Predictions of a model fitted to DFT for real and hypothetical materials.

Task: estimate the ML-r2SCAN result for YNbSe₄(1 0 0) surface (space group I4̄m2).
Answer: surface energy per unit area 0.20 J m⁻²

Task: estimate the ML-r2SCAN result for the neutral point defect V(O) in lead nickel tungstate (space group I4/m) (O-rich conditions).
Answer: formation enthalpy 4.52 eV

Task: estimate the ML-r2SCAN result for Gd₂Ti₂O₅Se₂ (space group I4/mmm).
Answer: electronic contribution to the dielectric constant 6.91

Q: What does ML-r2SCAN+rVV10 with HSE06 band edges give for HfS₂ monolayer contacted by Au (110) (remark: this method failed a lab check)?
A: The n-type Schottky barrier height is 0.29 eV.